| Compound | Symmetry | Functional | Stiffness coefficient c44 [GPa] |
|---|---|---|---|
| BaPd2MgAs | R3m | ML-r²SCAN | 21.6 |
| V2Se | C2/m | ML-r²SCAN | 67.1 |
| Hf2ZrAu4P4 | R3m | ML-r²SCAN | 34.7 |
| Sc9TlRh3 | I4/mmm | ML-r²SCAN | 31.5 |
| Zr2Au6Al3 | P-62m | ML-r²SCAN | 37.2 |
| MgZrTi5V2Pt5 | P1 | ML-r²SCAN | 81.4 |
| Rh2AgGa7 | P-4m2 | ML-r²SCAN | 36.4 |
| YZrV5Ge4 | I4/mmm | ML-r²SCAN | 71.9 |
| S2VRh3 | P-3m1 | ML-r²SCAN | 69.9 |
| Tb8ZnGa2Rh | P1 | ML-r²SCAN | 28.5 |
| Y15InSi6Au2 | Pmmn | ML-r²SCAN | 40.7 |
| LaAgTeO | R-3m | ML-r2SCAN+rVV10 | 29.4 |
| ordered Mg0.5Zn2.5Pt | Immm | ML-r²SCAN | 35.2 |
| CsY2Sc7C4S2O4 | P2_1/c | ML-r²SCAN | 38.3 |
| Ti5Pu4 | Fm-3c | ML-r²SCAN | 41.4 |
| Ta4Nb4V4MoRu5 | Pmmm | ML-r²SCAN | 93.9 |
| Y2ZrIr4 | P6_322 | ML-r2SCAN+rVV10 | 51.4 |
| Ta6TiAl | Pm-3 | ML-r²SCAN | 59.7 |
| titanium ditelluride | P6_3mc | ML-r2SCAN+rVV10 | 10.4 |
| SbS24I3 | R3m | ML-r2SCAN+rVV10 | 5.1 |
| Ca2Nb3NiBiPd3 | P-4m2 | ML-r²SCAN | 34.1 |
| SrTe8AsPd3 | Pmm2 | ML-r2SCAN+rVV10 | 16.9 |
| In2NiAgPt5 | R3 | ML-r²SCAN | 52.5 |
| Sr3PbAl2Sb2O12 | P-4m2 | ML-r²SCAN | 112.7 |